ML estimates for possibly hypothetical materials:

tetragonal In$_{4}$Au$_{3}$GaLa$_{2}$ [P$\bar{4}$m2, No. 115] by ML-r2SCAN => smallest principal value of unscreened ħω_p 3.6 eV
tetragonal Rh$_{2}$WAl [P4/mmm, No. 123] by ML-r2SCAN => smallest principal value of unscreened ħω_p 5.5 eV